Values estimated by a neural network for real and hypothetical materials:

When Lu2Fe3CoO8 [P-1, triclinic] is calculated with ML-r2SCAN+U, the largest spin magnetic moment in an atom-centered sphere is 3.94 μB. We ran ML-r²SCAN on Mg4CoSn3 [Pmmm, orthorhombic] and found that its universal anisotropy index A^U is 0.95. We ran ML-r²SCAN on Mn8Ga2Re3SiGe6 [Cmm2] and found that its ρλ is 39.3 ×10⁻¹⁶ Ω m². When TaW2ReAs [P4/nmm, tetragonal] is calculated with ML-PBEsol, the Young modulus is 245 GPa. When Sr2Al7Si [P-4m2, tetragonal] is calculated with ML-r²SCAN, the mean ε2 over 800–2500 nm (interband only, no Drude term) is 23.2. When Sc2ZnN [P63/mmc] is calculated with ML-r²SCAN, the largest intraband plasma frequency is 3.71 eV. When TlPO4 [P6222, hexagonal] is calculated with ML-r²SCAN, the magnitude of the hydrostatic piezoelectric coefficient dh is 0.09 pC/N. We ran ML-r2SCAN+rVV10 on Ta2V3Te4Mo3S12 [Pmm2, orthorhombic] and found that its Poisson's ratio is 0.233.